Output of a DFT surrogate for known or invented materials (not first-principles results)

ML-r2SCAN gives P2Co6C (space group Fm-3m) a bare plasma frequency ω_pl of 2.79 eV.

ML-r2SCAN gives NbZn12 (space group #204) a bare plasma frequency ω_pl of 4.02 eV.

ML-r2SCAN gives MgFeIr4Hf2 (space group #123) a bare plasma frequency ω_pl of 3.30 eV.

ML-r2SCAN predicts that Mg2HfSn (space group #51) has a bare plasma frequency ω_pl of 3.88 eV.

ML-r2SCAN+rVV10 predicts that LaY2Se4 (space group Cmcm) has a bare plasma frequency ω_pl of 2.26 eV.

ML-r2SCAN gives BaIn11Ga (space group #12) a bare plasma frequency ω_pl of 5.52 eV.

ML-r2SCAN gives Sm2Pd3Sn5 (space group #72) a Drude plasma frequency calculated with r2SCAN of 3.09 eV.

ML-r2SCAN gives Ba8Ho4FeCu2Ni (space group P1) a bare plasma frequency ω_pl of 1.30 eV.

ML-r2SCAN gives LaCuNb2O7 (space group #119) a bare plasma frequency ω_pl of 0.76 eV.

ML-r2SCAN gives Sc3TiSb4 (space group I4/mmm) a bare plasma frequency ω_pl of 2.95 eV.

ML-r2SCAN predicts that MgRhIr (space group Cmcm) has a bare plasma frequency ω_pl of 4.89 eV.

ML-r2SCAN gives Sr2Pt4AgGe3 (space group #115) a bare plasma frequency ω_pl of 4.50 eV.

ML-r2SCAN predicts that Y5Ni15B4 (space group #131) has a bare plasma frequency ω_pl of 2.31 eV.

ML-r2SCAN+rVV10 predicts that La3BiSe2 (space group #164) has a bare plasma frequency ω_pl of 3.28 eV.

ML-r2SCAN predicts that V2PdPt3 (space group #25) has a bare plasma frequency ω_pl of 3.58 eV.

ML-r2SCAN gives HfTiNi2Sn4 (space group P2/m) a bare plasma frequency ω_pl of 3.12 eV.